Approximate values from a learned model for possibly hypothetical materials (not calculations):

With ML-r2SCAN+rVV10 and r2SCAN, we obtain for Tl3SbS3 (R3m) a largest longitudinal component of the piezoelectric stress tensor in any direction of 0.41 C/m². Calculations on Zn11Cd2Se10S3 (Imm2) with ML-r2SCAN+rVV10 and r2SCAN yield a largest longitudinal component of the piezoelectric stress tensor in any direction of 0.08 C/m².